Surrogate-model predictions

4H-SiC (P63mc), F on C's site next to O on Si's site; ML-estimated HSE06; Eb (F_C^{0} + O_Si^{0} ⇌ (F_C-O_Si)^{0}, isolated defects minus complex) 3.73 eV
beta-silicon nitride (P63/m), vacancy–Be complex (v_Si–Be_i); surrogate HSE06; Eb (neutral defects, isolated defects minus complex) 8.82 eV